ML-HSE06 predicts that RhPd5Te (P4/mmm) has a predicted E_gap of 0.00 eV.

ML-r2SCAN+rVV10 predicts that SrSe2O3 (Pbca) has an electron effective mass of 2.25 m_0.

ML-r2SCAN+rVV10 with HSE06 band edges predicts that monolayer PtS2 on 1T-TaS2 (remark: this method failed a lab check) has an Ec − EF at the interface of 0.96 eV.

ML-r2SCAN gives a (101)-oriented Pt9CrY2 surface (P4/mmm) an electron work function of 4.39 eV.

ML-r2SCAN predicts that the a-ZrO2/Sb3Mo interface (remark: a learned potential made the glass; this method failed a lab check) has a gate electrode EWF of 4.63 eV.

ML-r2SCAN+rVV10 with HSE06 band edges gives NbIr(110)/Ge(111), coincidence cell 3 (remark: this method failed a lab check) an Ec − EF at the interface of 0.63 eV.

ML-r2SCAN gives a Ti3AlC2/InAs(110) Schottky contact an interface energy E_int of -0.80 J m⁻².

ML-HSE06 + spin-orbit coupling gives the Ge–AlGaP (Al content 56.25%) heterointerface, strained to Si0.0625Ge0.9375 (001) (remark: this method failed a lab check) a conduction band lineup (Al0.5625Ga0.4375P measured from Ge) of -0.24 eV.

ML-HSE06 gives amorphous tantalum silicon oxide (Si/(Ta+Si) = 0.35) (remark: a learned potential made the glass) a predicted band gap Eg including band-tail states of 4.89 eV.

ML-r2SCAN+rVV10 gives C12H8Ga2O7Se (Cc) an electron effective mass of 7.3 m_0.

ML-r2SCAN predicts that a (041)-oriented Zn3Ir4La2 surface (Cmce) has an electron work function of 3.51 eV.

ML-r2SCAN+rVV10 predicts that Re(0001) with a CdZnTe2(100) [zincblende (110)] overlayer, coincidence cell 2 (remark: this method failed a lab check) has a work of separation W_sep of 1.87 J m⁻².